Estimated by a model fitted to DFT

Crystal & Case & Theory & Remark & Result \\
\hline
monoclinic zirconium(IV) oxide & H–Be defect pair (H$_\text{i}$–Be$_\text{i}$) & ML-predicted HSE06 & shallow levels aren't counted & charge-state transition level (-/+) referenced to the VBM 4.71 eV \\
gallium mononitride & Cr–Sc defect pair (Cr$_\text{i}$–Sc$_\text{Ga}$) & estimated HSE06 & shallow levels aren't counted & charge-state transition level (2+/3+) referenced to the VBM 0.56 eV \\